Neural-network predictions for real and hypothetical materials:

According to ML-DFT-r2SCAN, tin dissolved at low concentration in Zr (zirconium) (space group P6/mmm, no. 191) has an enthalpy of dissolution of the solute from its elemental form of -1.23 eV.

At the ML-DFT-r2SCAN level, tin dissolved at low concentration in Zn (zinc) (space group I4₁/amd, no. 141) shows an enthalpy of dissolution of the solute from its elemental form of 0.75 eV.

According to ML-DFT-r2SCAN, a dilute Zr solute in Co (space group Fm-3m) has an enthalpy of dissolution of the solute from its elemental form of 0.27 eV.

According to ML-DFT-r2SCAN, bismuth dissolved at low concentration in Sn (tin) (space group Fd3̄m, no. 227) has an enthalpy of dissolution of the solute from its elemental form of 0.41 eV.